tetragonal BaAg2SnS4 in I-4m2, tetragonal by ML-r2SCAN+rVV10 (remark: without LO-TO splitting) => highest zone-center phonon frequency 357 cm⁻¹
cubic KTa2Cr3O10 in Im-3, cubic by ML-r2SCAN+U (remark: without LO-TO splitting) => highest zone-center phonon frequency 816 cm⁻¹
tetragonal KZn2GaSe4 in I-42m, tetragonal by ML-r2SCANh (remark: without LO-TO splitting) => highest zone-center phonon frequency 262 cm⁻¹
LaYGa2O6 in Fddd by ML-DFT (r2SCAN) (remark: without LO-TO splitting) => highest zone-center phonon frequency 724 cm⁻¹
tetragonal RbNaSmTaO5 in P4/nmm, tetragonal by ML-DFT (r2SCAN) (remark: without LO-TO splitting) => highest zone-center phonon frequency 828 cm⁻¹
Ta10Ti4Ag3Ge6 in I4/mcm by ML-DFT (r2SCAN) (remark: without LO-TO splitting) => highest zone-center phonon frequency 316 cm⁻¹
tetragonal Ba2Sc2O5 in P4/mmm, tetragonal by ML-DFT (r2SCAN) (remark: without LO-TO splitting) => highest zone-center phonon frequency 733 cm⁻¹
monoclinic C2H8Co2O8V2 in P21/c, monoclinic by ML-r2SCAN+rVV10 (remark: without LO-TO splitting) => highest zone-center phonon frequency 3706 cm⁻¹
orthorhombic BaCdS2 in Pnma, orthorhombic by ML-r2SCAN+rVV10 (remark: without LO-TO splitting) => highest zone-center phonon frequency 326 cm⁻¹
NiIrSi2 in P21/m by ML-DFT (r2SCAN) (remark: without LO-TO splitting) => highest zone-center phonon frequency 451 cm⁻¹
triclinic Mg2Tl3Hg9Se12Br7 in P-1, triclinic by ML-DFT (r2SCAN) (remark: without LO-TO splitting) => highest zone-center phonon frequency 285 cm⁻¹
tetragonal Ba2CaSn2O7 in I4/mmm, tetragonal by ML-DFT (r2SCAN) (remark: without LO-TO splitting) => highest zone-center phonon frequency 718 cm⁻¹
triclinic C20H14MnO10 in P-1, triclinic by ML-r2SCAN+rVV10 (remark: without LO-TO splitting) => highest zone-center phonon frequency 3393 cm⁻¹
orthorhombic aluminum titanate (Al2TiO5) in Cmc21, orthorhombic by ML-r2SCANh (remark: without LO-TO splitting) => highest zone-center phonon frequency 895 cm⁻¹
monoclinic TaVO4 in C2/m, monoclinic by ML-r2SCAN+U (remark: without LO-TO splitting) => highest zone-center phonon frequency 888 cm⁻¹
orthorhombic Ag3P2O7 in Imma, orthorhombic by ML-DFT (r2SCAN) (remark: without LO-TO splitting) => highest zone-center phonon frequency 1123 cm⁻¹